A fitted model's guesses (not first-principles results)

Within ML-r2SCAN, tetragonal Pd₅Au₄Zn (P4/mmm, tetragonal) is found to have a highest plasma frequency of 6.23 eV. Ti2FePd9 (P4/mmm) was studied in ML-r2SCAN, where its highest plasma frequency equals 2.64 eV. Within ML-r2SCAN, orthorhombic CaPt₂Ga (Cmcm, orthorhombic) is found to have a highest plasma frequency of 5.42 eV. Within ML-r2SCAN+rVV10, monoclinic YAu₂Te₃ (C2/m, monoclinic) is found to have a highest plasma frequency of 3.02 eV. C8H6Br2I3S6 (Cmcm) was studied in ML-r2SCAN+rVV10, where its highest plasma frequency equals 1.09 eV. Within ML-r2SCAN, tetragonal Mg₇Ga₂Al₂ (P4₁22, tetragonal) is found to have a highest plasma frequency of 5.08 eV. Al4Tc2CN (P-3m1) was studied in ML-r2SCAN, where its highest plasma frequency equals 5.17 eV. Within ML-r2SCAN, orthorhombic Mg₅Ni₆Cu (Cmmm, orthorhombic) is found to have a highest plasma frequency of 5.30 eV. rhombohedral La₂Ni₁₅Cu₂ (R-3m, rhombohedral) was studied in ML-r2SCAN, where its highest plasma frequency equals 3.02 eV. Within ML-r2SCAN, tetragonal Er₄Fe₉CoRu₂ (P4/mbm, tetragonal) is found to have a highest plasma frequency of 2.72 eV. Within ML-r2SCAN, tetragonal IrZr₄Zn₃ (P4/mmm, tetragonal) is found to have a highest plasma frequency of 3.24 eV. monoclinic HfTa₆Fe₉Au₂ (P2₁, monoclinic) was studied in ML-r2SCAN, where its highest plasma frequency equals 2.16 eV. Within ML-r2SCAN+rVV10, hexagonal AgZnBi (P6/mmm, hexagonal) is found to have a highest plasma frequency of 7.01 eV. Ni2Pd5In (I4/mmm) was studied in ML-r2SCAN, where its highest plasma frequency equals 4.34 eV. Within ML-r2SCAN, orthorhombic Cu₄Au₂Ga (Cmmm, orthorhombic) is found to have a highest plasma frequency of 6.86 eV. tetragonal Pd₁₂SiBi₃ (P4/mmm, tetragonal) was studied in ML-r2SCAN, where its highest plasma frequency equals 3.80 eV. rhombohedral BaCaPdIn (R3m, rhombohedral) was studied in ML-r2SCAN+rVV10, where its highest plasma frequency equals 3.55 eV. Within ML-r2SCAN, SrAuGa2 (Cmcm) is found to have a highest plasma frequency of 5.08 eV. Within ML-r2SCAN, monoclinic Sr₃Ge₂Si₂ (C2/m, monoclinic) is found to have a highest plasma frequency of 3.25 eV. rhombohedral CaZrHAu (R-3, rhombohedral) was studied in ML-r2SCAN, where its highest plasma frequency equals 2.31 eV. monoclinic CaSc₂Hf₃N₆ (C2/m, monoclinic) was studied in ML-r2SCAN, where its highest plasma frequency equals 5.39 eV. Within ML-r2SCAN, orthorhombic Ca₅In₃Sn₄Sb₃Au₆ (F222, orthorhombic) is found to have a highest plasma frequency of 3.41 eV. Within ML-r2SCAN, orthorhombic CuTiTaS₄ (Imma, orthorhombic) is found to have a highest plasma frequency of 2.88 eV. Within ML-r2SCAN, monoclinic Zr₄GeSi₃ (Pm, monoclinic) is found to have a highest plasma frequency of 2.83 eV.